Lu2BiO2 (I4/mmm) / ML-r²SCAN / mean imaginary part of the interband dielectric function from 800 to 2500 nm: 0.6
CuBi3Se6 (R3) / ML-r²SCAN / mean imaginary part of the interband dielectric function from 800 to 2500 nm: 13.3
Ge8Au2Sr3 (Cmmm) / ML-r²SCAN / mean imaginary part of the interband dielectric function from 800 to 2500 nm: 39.3
MgPt2ZnAl (I-4m2) / ML-r²SCAN / mean imaginary part of the interband dielectric function from 800 to 2500 nm: 27.1